Properties predicted by machine learning

Calculations on (FI)(I2) in P-1 with ML-r2SCAN+rVV10 yield a volume of 35 Å³/atom. Calculations on ordered MgTe<sub>0.75</sub>S<sub>0.25</sub> in Pmn2<sub>1</sub>, No. 31 (at 300 K) with ML-r2SCAN+rVV10 yield a lattice thermal diffusivity of 5 mm²/s. Calculations on LaHgGeSe<sub>4</sub> in Ama2, No. 40 with ML-r2SCAN+rVV10 yield a hole mass (along c) of 1.3 m_e. With ML-r2SCAN with HSE06 band edges, we obtain for Si on O's site in InSbO4 in P21/c (remark: further charges may be stable) a transition level below conduction band (+1/0) of 0.2 eV. With ML-r2SCAN, we obtain for Zn<sub>2</sub>Cu<sub>5</sub>Si<sub>5</sub>Sn<sub>15</sub>Ge<sub>3</sub> in R3, No. 146 a permittivity at 633 nm (ε1) of -1. Calculations on CdSrO2 in C2/c with ML-r2SCAN yield a density of 6.3 g/cm³. With ML-r2SCAN+rVV10, we obtain for Ta2AlTe2 in R-3m a density of 9.0 g/cm³. With ML-r2SCAN+rVV10, we obtain for graţianite (MnBi<sub>2</sub>S<sub>4</sub>) a vibrational free energy (298 K) of -33 meV/atom. With ML-r2SCAN+U, we obtain for Li2Fe3PtS8 in R-3m a permittivity at 633 nm (ε1) of 7. Calculations on Mg2Au4ZnSn in R-3m with ML-r2SCAN yield a bulk over shear modulus of 6.2. Calculations on Ir2AlGe in Pmmn with ML-r2SCAN yield a states at Fermi level of 0.28 per eV per atom. Calculations on ordered SnSe<sub>0.5</sub>S<sub>0.5</sub> in P2<sub>1</sub>/m, No. 11 with ML-r2SCAN+rVV10 and r2SCAN yield a hole polaron binding of 16 meV.